ML-r²SCAN gives a neutral Sr vacancy defect (Vac_{Sr}) in strontium gadolinium oxide SrGd₂O₄ [Pnma] (at the Sr-rich extreme) a defect formation enthalpy ΔHf of 8.23 eV.
ML-r²SCAN predicts that a neutral Mo vacancy defect (Vac_{Mo}) in intermetallic Mo₄Pt [Pnma] (at the Mo-rich extreme) has a defect formation enthalpy ΔHf of 2.22 eV.
ML-r²SCAN+D4 gives a neutral Te vacancy in GeSnTe3 [P-31m] (Te-rich) a defect formation enthalpy ΔHf of 0.97 eV.
ML-r²SCAN gives a neutral O vacancy in Sr2TiMnO6 [P21/c] (O-rich) a defect formation enthalpy ΔHf of 3.21 eV.
ML-r²SCAN predicts that a neutral Mo vacancy defect (Vac_{Mo}) in radium molybdenum oxide Ra₂MoO₅ [Pna2₁] (at the Mo-rich extreme) has a defect formation enthalpy ΔHf of 12.63 eV.
ML-r²SCAN+rVV10 gives a neutral O vacancy defect (Vac_{O}) in Sr(OH)₂ [P3̄m1] (at the O-rich extreme) a defect formation enthalpy ΔHf of 4.02 eV.
ML-r²SCAN gives a neutral O vacancy defect (Vac_{O}) in PoTi₃O₇ [P2₁/m] (at the O-rich extreme) a defect formation enthalpy ΔHf of 3.40 eV.
ML-r²SCAN gives a neutral Pt vacancy defect (Vac_{Pt}) in intermetallic Zr₃Pt₂ [R3̄c] (at the Pt-rich extreme) a defect formation enthalpy ΔHf of 3.61 eV.
ML-r²SCAN gives a neutral O vacancy defect (Vac_{O}) in thallium sodium tantalum oxide TlNaTa₂O₆ [P4/mmm] (at the O-rich extreme) a defect formation enthalpy ΔHf of 5.50 eV.
ML-r²SCAN+rVV10 predicts that a neutral Am vacancy defect (Vac_{Am}) in terbium americium iodide Tb₇AmI₁₂ [R3̄] (at the Am-rich extreme) has a defect formation enthalpy ΔHf of 1.62 eV.
ML-r²SCAN predicts that a neutral Co vacancy defect (Vac_{Co}) in hafnium cobalt arsenide Hf₇Co₂As₂ [Imm2] (at the Co-rich extreme) has a defect formation enthalpy ΔHf of 1.44 eV.
ML-r²SCAN gives a neutral Zr vacancy defect (Vac_{Zr}) in intermetallic Zr₅AlSn₂ [R3̄m] (at the Zr-rich extreme) a defect formation enthalpy ΔHf of 1.30 eV.
ML-r²SCAN gives a neutral O vacancy defect (Vac_{O}) in LaMgSbO [I4̄] (at the O-rich extreme) a defect formation enthalpy ΔHf of 6.59 eV.
ML-r²SCAN gives a neutral H vacancy defect (Vac_{H}) in C₁₀H₁₂AgN₃O₆ [P1̄] (at the H-rich extreme) a defect formation enthalpy ΔHf of 1.80 eV.
ML-r²SCAN predicts that a neutral Mo vacancy defect (Vac_{Mo}) in lanthanum molybdenum nitride La₂MoN [P6₃/mmc] (at the Mo-rich extreme) has a defect formation enthalpy ΔHf of 1.16 eV.
ML-r²SCAN+rVV10 predicts that a neutral Cu vacancy defect (Vac_{Cu}) in Cu₅Si₂Te₇ [C2] (at the Cu-rich extreme) has a defect formation enthalpy ΔHf of 0.25 eV.